Every entry in this file is a machine-learned estimate of what the listed functional would return, not a calculated or measured result. Some random noise has been added.

Method: estimated HSE06; property: binding energy (energy released when two neutral defects form a neutral pair); structure: the 1NN complex of Sr on a host lattice site with Sc on a host lattice site in Si (Fd-3m); value: 2.6 eV.
Within the estimated r2SCAN+rVV10 approximation, the impurity-modified work of separation for the Pb(001)-on-Si-ended A15-type Mo3Si(110) interface carrying 6.4e14 H atoms per square centimetre (remark: this method has passed no lab check, and failed one on pairs that react) takes the value 1.14 J/m².
System: an interstitial Au atom located at the Si(110)/ZrSi boundary (remark: an idealized interface); functional: estimated r2SCAN; interface segregation energy (referenced to the dopant inside the semiconductor, negative if the best interface site attracts it): about -2.6 eV.
With exchange and correlation described by estimated HSE06, the defect-pair binding energy for a defect pair in MoS2 (P63/mmc) with the Zn interstitial next to an interstitial Zn atom (remark: all defects neutral) is about 0.9 eV.
In the estimated r2SCAN description of one Nb atom in an interstitial position at the interface of Ru2P on Ge(111) (remark: an idealized interface), the segregation energy (negative when the best interface site is more stable than a site inside the semiconductor) is -4.3 eV.
For the Ni_i defect directly beside the Co-on-Ge substitution in Ge (Fd-3m), the binding energy (cost of moving the two defects far apart, all species neutral) at the estimated HSE06 level of theory is about 1.68 eV.
Note that the estimated HSE06 binding energy (drop in energy from two distant neutral defects to one neutral pair) for a single Pt interstitial next to an interstitial Al atom in silicon is 1.0 eV.
Method: estimated r2SCAN; property: interface segregation energy; structure: the Cu_i defect at the VPd3/SiGe(001) interface (remark: an idealized interface); value: -1.4 eV.
The estimated r2SCAN result for the relaxed work of adhesion of Cu(001)/Al-ended V2AlC(0001) (211 MAX structure) with 7.0 atoms of Cr per square nanometre between film and substrate (remark: not checked against measurements) is 2.2 J/m2.
The predicted bulk-to-interface segregation energy for the Nb3Ge/Si(001) heterointerface hosting the Co_i defect (remark: an idealized interface), using estimated r2SCAN, is about -2.03 eV.
